Estimates from a network trained on simulations for known or invented materials (not first-principles results):

When Fe4 Ir3 Pt3 V1 Zn1 [No. 127] is calculated with ML-DFT (r2SCAN), the estimated band gap E_g is 0.0 eV.

When Au1 Fr1 S3 Si1 [No. 8] is calculated with ML-r2SCAN+rVV10, the estimated band gap E_g is 2.4 eV.

When Cr1 Mn2 S2 Te1 [No. 72] is calculated with ML-DFT (r2SCAN), the estimated band gap E_g is 0.9 eV.

When Co2 Fe1 Ir3 [No. 176] is calculated with ML-DFT (r2SCAN), the estimated band gap E_g is 0.0 eV.

When TaNi4Ge [C2/m] is calculated with ML-DFT (r2SCAN), the estimated band gap E_g is 0.0 eV.

When Eu1 S6 Ta2 [No. 2] is calculated with ML-DFT (r2SCAN), the estimated band gap E_g is 0.0 eV.

We ran ML-DFT (r2SCAN) on Bi1 O12 Sn3 Sr4 [No. 20] and found that its estimated band gap E_g is 0.0 eV.

We ran ML-DFT (r2SCAN) on Mg1 Pd16 Si15 [No. 8] and found that its estimated band gap E_g is 0.0 eV.

We ran ML-DFT (r2SCAN) on Ge1 N2 Ti1 [No. 139] and found that its estimated band gap E_g is 0.0 eV.

When In1 Li2 Pt1 [No. 216] is calculated with ML-r2SCAN+rVV10, the estimated band gap E_g is 0.0 eV.

We ran ML-DFT (r2SCAN) on SrCa5Mg2 [Immm] and found that its estimated band gap E_g is 0.0 eV.

We ran ML-DFT (r2SCAN) on Ag1 N1 Sm3 [No. 221] (remark: 4f levels left out) and found that its estimated band gap E_g is 0.0 eV.

We ran ML-r2SCAN+rVV10 on Ca2 Ge1 Te5 [No. 62] and found that its estimated band gap E_g is 0.0 eV.

We ran ML-r2SCAN+rVV10 on Cr3 Ga1 P4 [No. 160] and found that its estimated band gap E_g is 0.0 eV.

We ran ML-DFT (r2SCAN) on C1 Ta1 V2 [No. 129] and found that its estimated band gap E_g is 0.0 eV.

We ran ML-DFT (r2SCAN) on Al3 Ge1 Pd4 [No. 229] and found that its estimated band gap E_g is 0.0 eV.

When ScTiIrCu [F-43m] is calculated with ML-DFT (r2SCAN), the estimated band gap E_g is 0.0 eV.

When MgGa5N6 [C2/m] is calculated with ML-DFT (PBEsol), the estimated band gap E_g is 0.0 eV.

We ran ML-DFT (r2SCAN) on In1 Rh1 W1 [No. 129] and found that its estimated band gap E_g is 0.0 eV.

When Cu1 F12 K4 Zn3 [No. 62] is calculated with ML-r2SCAN+U, the estimated band gap E_g is 2.4 eV.

When Na2LaAcSe4 [P2/m] is calculated with ML-r2SCAN+rVV10, the estimated band gap E_g is 2.4 eV.

We ran ML-r2SCAN+rVV10 on YIn5Te9 [P63cm] and found that its estimated band gap E_g is 0.7 eV.

We ran ML-DFT (r2SCAN) on Na2 Nb3 O11 Sb1 [No. 15] and found that its estimated band gap E_g is 3.4 eV.

We ran ML-DFT (r2SCAN) on ScAl3N4 [Pmn21] and found that its estimated band gap E_g is 4.2 eV.